Within ML-r2SCAN, ordered Y2Zn0.5Cd0.5CO (P-62m, no. 189) is found to have an estimated energy band gap of 0.0 eV.